Zn-Rh compound Zn3Rh [I4/mmm] | ML-DFT-r2SCAN | plasma frequency 5.8 eV
Ba-Ga-Al compound BaGa3Al4 [P4/mmm] | ML-DFT-r2SCAN | plasma frequency 4.4 eV